Rough figures, taken from calculations and perturbed at random.

With exchange and correlation described by approximate HSE06, the metastable (0/1-) thermodynamic transition level below the conduction band edge for a nearest-neighbor F_O–Al_Si pair in disilicon dinitride oxide (Si2N2O) (No. 36) is 0.34 eV.
Our approximate HSE06 estimate of the metastable (1-/2-) thermodynamic transition level below the conduction band edge for a nearest-neighbor Zn_Sn–N_O pair in cassiterite (stannic oxide) is about 1.16 eV.
If you need the metastable (5-/6-) thermodynamic transition level below the conduction band edge for a nearest-neighbor Vac_Zr–Vac_O pair in ordered Hf0.5Zr0.5O2 (No. 7, an ordered alloy) (remark: v_O–v_Zr(-6) may not be converged), approximate HSE06 gives about -0.07 eV.
Next is a nearest-neighbor Vac_O–Vac_O pair in bixbyite indium sesquioxide, where approximate HSE06 puts the metastable (3+/2+) thermodynamic transition level below the conduction band edge at 1.3 eV.
This section concerns a nearest-neighbor O_i–O_i pair in ordered Hf0.5Zr0.5O2 (No. 7, an ordered alloy), whose metastable (1+/0) thermodynamic transition level below the conduction band edge in approximate HSE06 is 4.92 eV.
As for a nearest-neighbor P_S–N_S pair in 2H-molybdenum(IV) sulfide (remark: N_S–P_S(-2) has its parts in two layers), the metastable (1-/2-) thermodynamic transition level below the conduction band edge with approximate HSE06 comes out at about 1.31 eV.
Q: What is the approximate HSE06 metastable (1-/2-) thermodynamic transition level below the conduction band edge for a nearest-neighbor O_N–B_Si pair in disilicon dinitride oxide (Si2N2O) (No. 36)? A: about 1.81 eV.
The predicted metastable (1-/2-) thermodynamic transition level below the conduction band edge for a nearest-neighbor H_i–Sc_Hf pair in monoclinic hafnium dioxide (No. 14), using approximate HSE06, is 2.59 eV.
